# Machine-learning estimates

Q: What does ML-r2SCAN+rVV10 give for a-Hf<sub>0.61</sub>B<sub>0.39</sub>O<sub>1.805</sub> (remark: a learned potential made the glass)?
A: The formation energy is -3.32 eV/atom.

Task: estimate the ML-r2SCAN+rVV10 result for amorphous Ga4Lu4Te92 (remark: a learned potential made the glass).
Answer: formation energy 0.02 eV/atom

Q: What does ML-r2SCAN+rVV10 give for amorphous Ge52Sn35W13 oxide (remark: a learned potential made the glass)?
A: The formation energy is -1.75 eV/atom.

Q: What does ML-r2SCAN+rVV10 give for a-W<sub>0.6</sub>Al<sub>0.25</sub>Zr<sub>0.15</sub>O<sub>x</sub>N<sub>y</sub> (N/(N+O) = 0.64) (remark: a learned potential made the glass)?
A: The formation energy is -1.56 eV/atom.

Task: estimate the ML-r2SCAN+rVV10 result for a-As<sub>49</sub>S<sub>19</sub>Se<sub>24</sub>Si<sub>8</sub> (remark: a learned potential made the glass).
Answer: formation energy -0.11 eV/atom

Task: estimate the ML-r2SCAN+rVV10 result for amorphous Al55Sr23B13Hf9 oxide (remark: a learned potential made the glass).
Answer: formation energy -3.24 eV/atom

Task: estimate the ML-r2SCAN+rVV10 result for a-Si<sub>0.67</sub>Sr<sub>0.33</sub>O<sub>x</sub>N<sub>y</sub> (N/(N+O) = 0.2) (remark: a learned potential made the glass).
Answer: formation energy -2.72 eV/atom

Q: What does ML-r2SCAN+rVV10 give for a-Si<sub>0.6</sub>Y<sub>0.24</sub>Al<sub>0.16</sub>O<sub>1.8</sub> (remark: a learned potential made the glass)?
A: The formation energy is -3.22 eV/atom.

Task: estimate the ML-r2SCAN+rVV10 result for amorphous La71Si29 oxynitride with 15% N (remark: a learned potential made the glass).
Answer: formation energy -3.25 eV/atom

Task: estimate the ML-r2SCAN+rVV10 result for a-S<sub>30</sub>Se<sub>17</sub>Te<sub>39</sub>Zn<sub>14</sub> (remark: a learned potential made the glass).
Answer: formation energy -0.11 eV/atom

Task: estimate the ML-r2SCAN+rVV10 result for a-H<sub>0.57</sub>N<sub>0.21</sub>B<sub>0.15</sub>Si<sub>0.07</sub> (density 2.170 g/cm³) (remark: a learned potential made the glass).
Answer: formation energy -0.39 eV/atom

Task: estimate the ML-r2SCAN+rVV10 result for amorphous Hf70Mo19Nb11 oxide (remark: a learned potential made the glass).
Answer: formation energy -3.32 eV/atom

Task: estimate the ML-r2SCAN+rVV10 result for amorphous Hf53Zn37As10 oxide (remark: a learned potential made the glass).
Answer: formation energy -2.88 eV/atom

Task: estimate the ML-r²SCAN result for B<sub>8</sub>Ni<sub>3</sub>Si<sub>17</sub>Ta<sub>72</sub> metallic glass (remark: a learned potential made the glass).
Answer: formation energy -0.18 eV/atom

Task: estimate the ML-r2SCAN+rVV10 result for amorphous Co54Nb46 oxide (remark: a learned potential made the glass).
Answer: formation energy -2.42 eV/atom

Task: estimate the ML-r²SCAN result for a-B<sub>42</sub>Co<sub>47</sub>Ni<sub>11</sub> (remark: a learned potential made the glass).
Answer: formation energy -0.05 eV/atom